None of the values below was calculated or measured; each is a machine-learned estimate of what the named method would yield. Some random noise has been added.

Entry for substitutional Mo on the Si site as a nearest neighbour of Au at an interstitial site in Si (Fd-3m): ML-HSE06 neutral-pair binding energy = 3.06 eV.
Our ML-HSE06 estimate of the binding energy (separated minus paired, all defects neutral) for Fe at a site normally held by Ge paired with one F atom in place of a host Ge atom at nearest-neighbour distance in SiGe is 1.4 eV.
For As occupying one O site paired with one Ga atom in place of a host Cu atom at nearest-neighbour distance in cuprite Cu2O, we find the ML-HSE06 defect-pair binding energy (all species neutral, positive for attraction) to be 1.6 eV.
ML-r2SCAN puts the work of separation for the Au(001)/B-ended NbB2(0001) (aluminium diboride structure) stack with Zr at a dose of 4.0e14 cm^-2 between the layers (remark: not checked against measurements) at about 2.69 J/m2.
Next is the Ag(111)/B-ended aluminium diboride-type TiB2(0001) boundary decorated with N impurities at 3.6e14 cm⁻² (remark: this method has passed no lab check, and failed one on pairs that react), where ML-r2SCAN+rVV10 puts the relaxed work of adhesion at about 1.4 J/m2.
